Estimated by a model fitted to DFT

* 2H-MoS2 (P63/mmc), F on S's site next to Na on Mo's site: ML-predicted HSE06 hybrid DFT pair binding energy for (F(S)–Na(Mo)) (q = -2) from F(S) (q = 0) + Na(Mo) (q = -2) (energy released on pairing) 2.33 eV
* c-boron arsenide, molybdenum–iron defect pair (Mo(B)–Fe(B)): estimated HSE06 hybrid DFT pair binding energy for (Fe(B)–Mo(B)) (q = +2) from Fe(B) (q = +1) + Mo(B) (q = +1) (energy released on pairing) 0.64 eV
* beta-gallium oxide (C2/m), fluorine–aluminum defect pair (F(i)–Al(Ga)): estimated HSE06 hybrid DFT pair binding energy for (Al(Ga)–F(i)) (q = -1) from Al(Ga) (q = 0) + F(i) (q = -1) (energy released on pairing) 0.14 eV
* GaAs (gallium arsenide), tellurium–beryllium defect pair (Te(As)–Be(Ga)): ML-estimated HSE06 hybrid DFT pair binding energy for (Be(Ga)–Te(As)) (q = 0) from Be(Ga) (q = -1) + Te(As) (q = +1) (energy released on pairing) 0.48 eV
* 4H-silicon carbide (P6_3mc), vanadium at an interstitial site complexed with silicon-site titanium: estimated HSE06 hybrid DFT pair binding energy for (Ti(Si)–vanadium(i)) (q = +2) from Ti(Si) (q = 0) + vanadium(i) (q = +2) (energy released on pairing) 0.62 eV
* Si (silicon), phosphorus–carbon defect pair (P(Si)–C(Si)): surrogate HSE06 hybrid DFT pair binding energy for (C(Si)–P(Si)) (q = +1) from C(Si) (q = 0) + P(Si) (q = +1) (energy released on pairing) -0.57 eV
* ZnTe (zinc telluride), copper–titanium defect pair (Cu(i)–Ti(Zn)): surrogate HSE06 hybrid DFT pair binding energy for (Ti(Zn)–Cu(i)) (q = +2) from Ti(Zn) (q = +1) + Cu(i) (q = +1) (energy released on pairing) -0.12 eV
* sapphire (alumina), lutetium–carbon defect pair (Lu(Al)–C(O)): surrogate HSE06 hybrid DFT pair binding energy for (C(O)–Lu(Al)) (q = 0) from C(O) (q = 0) + Lu(Al) (q = 0) (energy released on pairing) 0.24 eV
* monoclinic zirconia, silicon–carbon defect pair (Si(Zr)–C(Zr)): surrogate HSE06 hybrid DFT pair binding energy for Fermi level at the host's own trapped hole's level (energy released on pairing) 0.83 eV
* α-quartz SiO2 (P3221), Na on Si's site next to interstitial Na: ML-estimated HSE06 hybrid DFT pair binding energy for (Na(Si)–Na(i)) (q = +1) from Na(Si) (q = 0) + Na(i) (q = +1) (energy released on pairing) 1.4 eV
* HfZrO4 (HZO) (Pc), fluorine–potassium defect pair (F(i)–K(Hf)), ordered alloy: surrogate HSE06 hybrid DFT pair binding energy for neutral defects (energy released on pairing) 1.65 eV
* AlN (aluminum nitride), nitrogen–gallium defect pair (N(i)–Ga(N)): ML-predicted HSE06 hybrid DFT pair binding energy for neutral defects (energy released on pairing) 2.37 eV
* h-boron nitride (P6_3/mmc), vacancy–niobium defect pair (V(B)–Nb(B)): surrogate HSE06 hybrid DFT pair binding energy for (Nb(B)–V(B)) (q = -2) from Nb(B) (q = 0) + V(B) (q = -2) (energy released on pairing) 3.32 eV
* wurtzite GaN (P63mc), Na on Ga's site next to interstitial N: ML-HSE06 hybrid DFT pair binding energy for (Na(Ga)–N(i)) (q = 0) from Na(Ga) (q = -1) + N(i) (q = +1) (energy released on pairing) 2.23 eV
* monoclinic hafnium oxide (P2_1/c), manganese–strontium defect pair (Mn(i)–Sr(Hf)): ML-estimated HSE06 hybrid DFT pair binding energy for (Sr(Hf)–Mn(i)) (q = -3) from Sr(Hf) (q = -2) + Mn(i) (q = -1) (energy released on pairing) -0.11 eV
* bixbyite yttrium oxide, sulfur–lithium defect pair (S(O)–Li(Y)): estimated HSE06 hybrid DFT pair binding energy for (Li(Y)–S(O)) (q = -2) from Li(Y) (q = -2) + S(O) (q = 0) (energy released on pairing) 1.01 eV
* GaSb (gallium antimonide), niobium–molybdenum defect pair (Nb(Ga)–Mo(Ga)): ML-predicted HSE06 hybrid DFT pair binding energy for neutral defects (energy released on pairing) 0.09 eV
* sinoite (disilicon dinitride oxide), tungsten–silver defect pair (W(Si)–Ag(Si)): surrogate HSE06 hybrid DFT pair binding energy for (Ag(Si)–W(Si)) (q = 0) from Ag(Si) (q = -1) + W(Si) (q = +1) (energy released on pairing) 2.64 eV
* β-silicon nitride, tantalum–germanium defect pair (Ta(Si)–Ge(Si)): ML-predicted HSE06 hybrid DFT pair binding energy for (Ge(Si)–Ta(Si)) (q = +1) from Ge(Si) (q = 0) + Ta(Si) (q = +1) (energy released on pairing) 0 eV
* fluorite ceria, arsenic–aluminum defect pair (As(Ce)–Al(Ce)): ML-estimated HSE06 hybrid DFT pair binding energy for neutral defects (energy released on pairing) 2.54 eV
* MgO (magnesium oxide), vacancy–carbon defect pair (V(O)–C(Mg)): estimated HSE06 hybrid DFT pair binding energy for neutral defects (energy released on pairing) 1.33 eV
* diamond (carbon), lithium–boron defect pair (Li(i)–B(C)): estimated HSE06 hybrid DFT pair binding energy for (B(C)–Li(i)) (q = 0) from B(C) (q = -1) + Li(i) (q = +1) (energy released on pairing) 1.53 eV
* rutile (titanium dioxide), niobium–sodium defect pair (Nb(Ti)–Na(Ti)): ML-predicted HSE06 hybrid DFT pair binding energy for (Na(Ti)–Nb(Ti)) (q = 0) from Na(Ti) (q = -1) + Nb(Ti) (q = +1) (energy released on pairing) 0.13 eV
* wurtzite ZnO (P63mc), interstitial C next to interstitial Fe: estimated HSE06 hybrid DFT pair binding energy for Fermi level at the conduction band minimum (energy released on pairing) 0.74 eV
* CaF2 (calcium fluoride) (Fm-3m), zirconium–magnesium defect pair (Zr(Ca)–Mg(Ca)): ML-estimated HSE06 hybrid DFT pair binding energy for (Mg(Ca)–Zr(Ca)) (q = 0) from Mg(Ca) (q = 0) + Zr(Ca) (q = 0) (energy released on pairing) 0.24 eV
* wurtzite BeO (P63mc), Ca on Be's site next to Mg on Be's site: estimated HSE06 hybrid DFT pair binding energy for neutral defects (energy released on pairing) 0.03 eV
* CuAu-I ordered As2GaIn (P-4m2), fluorine–lutetium defect pair (F(i)–Lu(In)), ordered alloy: ML-predicted HSE06 hybrid DFT pair binding energy for neutral defects (energy released on pairing) 0.36 eV
* CdTe (cadmium telluride), tantalum–carbon defect pair (Ta(Cd)–C(Cd)): estimated HSE06 hybrid DFT pair binding energy for Fermi level at the valence band maximum (energy released on pairing) -0.32 eV
* AlAs (aluminum arsenide), magnesium–carbon defect pair (Mg(Al)–C(As)): ML-HSE06 hybrid DFT pair binding energy for (C(As)–Mg(Al)) (q = -2) from C(As) (q = -1) + Mg(Al) (q = -1) (energy released on pairing) -0.25 eV